Estimated by a model fitted to DFT

{"compound": "monoclinic HfO2", "system": "complex of the Br-on-O substitution and a single Fe atom replacing Hf at nearest-neighbour separation", "method": "estimated HSE06", "remark": "shallow levels aren't counted", "ε(+2/+1) − E_V [eV]": 0.87}
{"compound": "SiC", "space_group": "P63mc", "system": "+2 state of the Mn_Si-V_Si pair, 4H", "method": "surrogate r2SCAN", "rate-limiting migration barrier [eV]": 5}